Machine-learning estimates, not calculations

the F-43m ZnTe(110)/P2/c ScNbO4(110) interface was studied in ML-estimated r2SCAN+rVV10, where its ideal work of separation equals 0.4 J/m^2.
Within ML-estimated r2SCAN+rVV10, the Fm-3m Cu(110)/Pnma Sr3GeO(100) interface (remark: this method failed a lab check: work of separation) is found to have an ideal work of separation of 1.5 J/m^2.
the Fm-3m Cu(110)/Fm-3m Ag(111) interface was studied in ML-estimated r2SCAN+rVV10, where its ideal work of separation equals 2.7 J/m^2.
Within ML-estimated r2SCAN+rVV10, the Pm-3m SrHg(111)/Cmcm MgTi2O5(001) interface (remark: this method failed a lab check: work of separation) is found to have an ideal work of separation of 1.3 J/m^2.
the Cmcm TiSi2(010)/P-3m1 CaZn2As2(0001) interface was studied in ML-estimated r2SCAN+rVV10 (remark: this method failed a lab check: work of separation), where its ideal work of separation equals 2.1 J/m^2.
Within ML-estimated r2SCAN+rVV10, the Fd-3m ZrW2(100)/P6_3/mmc MoS2(0001) interface (remark: this method failed a lab check: work of separation) is found to have an ideal work of separation of 1.7 J/m^2.
Within ML-estimated r2SCAN+rVV10, Pm-3m NiAl(110) on Fm-3m NaBr(110) (remark: this method failed a lab check: work of separation) is found to have an ideal work of separation of 0.5 J/m^2.
Within ML-estimated r2SCAN+rVV10, the Pm-3m HoHg(110)/F-43m InP(110) interface (remark: this method failed a lab check: work of separation) is found to have an ideal work of separation of 1.7 J/m^2.